Machine-learning estimates, not calculations

Calculations on I4/mmm TiAl3(112) on R-3m NaHF2(11-20) with estimated r2SCAN+rVV10 (remark: this method failed a lab check: work of separation) yield an ideal work of separation (W_sep) of 0.8 J m-2.

With estimated r2SCAN+rVV10, we obtain for F-43m NiMnSb(100) on C2/m NbSb2(20-1) an ideal work of separation (W_sep) of 2.2 J m-2.

With estimated r2SCAN+rVV10, we obtain for the cubic ZnS(110)/orthorhombic Ag2O3(110) interface an ideal work of separation (W_sep) of 1.6 J m-2.

With estimated r2SCAN+rVV10, we obtain for C2/m Y2Si2O7(010) on I4/mmm CaO2(001) an ideal work of separation (W_sep) of 0.9 J m-2.

With estimated r2SCAN+rVV10, we obtain for Al3Sc(111) on MgB-ended MgB2(10−14) (aluminium diboride structure) (remark: this method has passed no lab check, and failed one on pairs that react) a separation work of 2.2 J m-2.

With estimated r2SCAN+rVV10, we obtain for Pm-3m ZrIr3(100) on Pnma Ru4Si3(001) an ideal work of separation (W_sep) of 4.6 J m-2.

With estimated r2SCAN+rVV10, we obtain for the monoclinic SrAl4O7(100)/orthorhombic PdF4(010) interface an ideal work of separation (W_sep) of 1.7 J m-2.

With estimated r2SCAN+rVV10, we obtain for the perovskite Ti3AlC(100)/tetragonal WSi2(001) interface an ideal work of separation (W_sep) of 3.6 J m-2.

With estimated r2SCAN+rVV10, we obtain for I4/mmm VNi3(112) on Fm-3m Pd(100) an ideal work of separation (W_sep) of 4.4 J m-2.

With estimated r2SCAN+rVV10, we obtain for the cubic MgAu(100)/hexagonal YCu5(10-10) interface an ideal work of separation (W_sep) of 2.8 J m-2.

Calculations on the monoclinic TaSb2(001)/FeB-type ZrGe(010) interface with estimated r2SCAN+rVV10 yield an ideal work of separation (W_sep) of 2.9 J m-2.

Calculations on the TiSi2(010) [Cmcm]/orthorhombic PtSi(100) interface with estimated r2SCAN+rVV10 yield an ideal work of separation (W_sep) of 3.3 J m-2.

Calculations on the trigonal Ac2O3(0001)/cubic Rb2PbCl6(111) interface with estimated r2SCAN+rVV10 yield an ideal work of separation (W_sep) of 2.3 J m-2.

With estimated r2SCAN+rVV10, we obtain for the cubic YbHg(100)/orthorhombic YGe3(021) interface an ideal work of separation (W_sep) of 2.3 J m-2.

Calculations on the bcc K(110)/sillenite Bi12GeO20(110) interface with estimated r2SCAN+rVV10 (remark: this method failed a lab check: work of separation) yield an ideal work of separation (W_sep) of 1.1 J m-2.

With estimated r2SCAN+rVV10, we obtain for the rhombohedral Ni3S2(10-11)/orthorhombic YGe(111) interface an ideal work of separation (W_sep) of 1.8 J m-2.